Estimates for ideal, clean interfaces

When hexagonal Ru(10-10)/cubic Y2C3(100) is calculated with ML-r2SCAN+rVV10, the ideal work of separation is 3.2 J/m².

When cubic YRh2(110)/rhombohedral Ga2O3(10-11) is calculated with ML-r2SCAN+rVV10 (remark: this method failed a lab check: work of separation), the ideal work of separation is 2.8 J/m².

We ran ML-r2SCAN+rVV10 on Pm-3n Nb3Au(110) on I41/a BaMoO4(112) (remark: this method failed a lab check: work of separation) and found that its ideal work of separation is 2 J/m².

We ran ML-r2SCAN+rVV10 on the Ir(111)/Sr-terminated SrMoO3(001) interface (remark: this method has passed no lab check, and failed one on pairs that react) and found that its ideal work of separation is 1.7 J/m².

When tetragonal CuAl2(211)/cubic HfRu(110) is calculated with ML-r2SCAN+rVV10, the ideal work of separation is 3.7 J/m².

When P63/mmc Sr(0001) on Fm-3m CoSi2(111) is calculated with ML-r2SCAN+rVV10, the ideal work of separation is 2.1 J/m².

We ran ML-r2SCAN+rVV10 on cubic TmMg(100)/tetragonal Gd2BiO2(001) and found that its ideal work of separation is 3.2 J/m².

We ran ML-r2SCAN+rVV10 on hexagonal NbN(10-10)/cubic LaAlO3(110) (remark: this method failed a lab check: work of separation) and found that its ideal work of separation is 1.6 J/m².

When orthorhombic Nb2B3(010)/orthorhombic SrIn2O4(001) is calculated with ML-r2SCAN+rVV10 (remark: this method failed a lab check: work of separation), the ideal work of separation is 2.3 J/m².

When cubic LuPd(111)/rhombohedral Al2O3(0001) is calculated with ML-r2SCAN+rVV10 (remark: this method failed a lab check: work of separation), the ideal work of separation is 3.3 J/m².

When tetragonal Ir3Si(101)/cubic ZrO2(111) is calculated with ML-r2SCAN+rVV10 (remark: this method failed a lab check: work of separation), the ideal work of separation is 1.4 J/m².

We ran ML-r2SCAN+rVV10 on cubic VN(100)/orthorhombic CrB(111) and found that its ideal work of separation is 2.1 J/m².

When cubic PrH2(110)/orthorhombic RuAl2(001) is calculated with ML-r2SCAN+rVV10 (remark: this method failed a lab check: work of separation), the ideal work of separation is 1.8 J/m².

We ran ML-r2SCAN+rVV10 on the Zr(0001)/ZrO2-terminated BaZrO3(001) interface (remark: this method failed a lab check: a work of adhesion's change between two substrates) and found that its ideal work of separation is 1.9 J/m².

When orthorhombic ZrPtGe(100)/cubic Mo(110) is calculated with ML-r2SCAN+rVV10, the ideal work of separation is 3.9 J/m².

We ran ML-r2SCAN+rVV10 on F-43m NiMnSb(110) on Pnma LaYO3(110) (remark: this method failed a lab check: work of separation) and found that its ideal work of separation is 1.2 J/m².

We ran ML-r2SCAN+rVV10 on cubic Cu(110)/monoclinic Ba2TiO4(10-1) (remark: this method failed a lab check: work of separation) and found that its ideal work of separation is 1.2 J/m².

We ran ML-r2SCAN+rVV10 on orthorhombic Ni2Si(101)/orthorhombic MgB4(100) (remark: this method failed a lab check: work of separation) and found that its ideal work of separation is 2.4 J/m².

When orthorhombic HfTe5(010)/tetragonal Ga2Te5(100) is calculated with ML-r2SCAN+rVV10 (remark: this method failed a lab check: work of separation), the ideal work of separation is 0.2 J/m².

When orthorhombic Ir2Si(010)/hexagonal Nb2GaC(0001) is calculated with ML-r2SCAN+rVV10, the ideal work of separation is 5.8 J/m².

When Fd-3m Ti2C(110) on Fddd Sc2Te3(001) is calculated with ML-r2SCAN+rVV10 (remark: this method failed a lab check: work of separation), the ideal work of separation is 2.3 J/m².

We ran ML-r2SCAN+rVV10 on P-6m2 ZrTe(10-11) on Fm-3m Pd(111) and found that its ideal work of separation is 3.8 J/m².

We ran ML-r2SCAN+rVV10 on W(111) [Im-3m]/rhombohedral NaInS2(10-14) (remark: this method failed a lab check: work of separation) and found that its ideal work of separation is 2.2 J/m².

We ran ML-r2SCAN+rVV10 on cubic Pd(111)/cubic InSb(110) (remark: this method failed a lab check: work of separation) and found that its ideal work of separation is 2.3 J/m².

When cubic ZrB12(111)/orthorhombic W2C(010) is calculated with ML-r2SCAN+rVV10, the ideal work of separation is 5.3 J/m².

We ran ML-r2SCAN+rVV10 on cubic ZrRh3(100)/tetragonal Pd4Se(001) and found that its ideal work of separation is 4.1 J/m².

When tetragonal Ta5Si3(101)/tetragonal TiSb2(110) is calculated with ML-r2SCAN+rVV10, the ideal work of separation is 3 J/m².

We ran ML-r2SCAN+rVV10 on cubic Au(111)/monoclinic GdNbO4(22-1) (remark: this method failed a lab check: work of separation) and found that its ideal work of separation is 0.7 J/m².

When Fm-3m TbTe(100) on I41/amd HfSiO4(101) is calculated with ML-r2SCAN+rVV10 (remark: this method failed a lab check: work of separation), the ideal work of separation is 1.1 J/m².

When R-3m RbErS2(0001) on I4/mmm Ba2ZnN2(101) is calculated with ML-r2SCAN+rVV10, the ideal work of separation is 0.9 J/m².

We ran ML-r2SCAN+rVV10 on Cmcm Hf3AlN(001) on C2/c Pd5B2(100) and found that its ideal work of separation is 3.9 J/m².

We ran ML-r2SCAN+rVV10 on orthorhombic Sb2S3(100)/cubic LiBr(100) and found that its ideal work of separation is 0.2 J/m².